# Values estimated by a neural network for known or invented materials

With ML-r2SCAN with HSE06's shift, we obtain for a-B₂O₃-ZnO (molar ratio 90.5:9.5) (remark: a learned potential made the glass; this method failed a lab check) an estimated band gap energy by the Tauc method of 7.44 eV.
Calculations on AgZn₂AlTe₄ (I4̄2m) (temperature: 300) with ML-r²SCAN yield an isotopically pure average lattice thermal conductivity at room temperature (r2SCAN, BTE) of 4.4 W/mK.
With ML-r2SCAN+rVV10, we obtain for bilayer K2Sn(OH)6 (remark: this method failed a lab check) an ideal work of separation of 0.424 J m⁻².
With ML-r2SCAN+U, we obtain for CoGe₂F₆ (P2₁/c) (absolute temperature 300 K) a k_L (no isotope scattering) of 1.14 W/mK.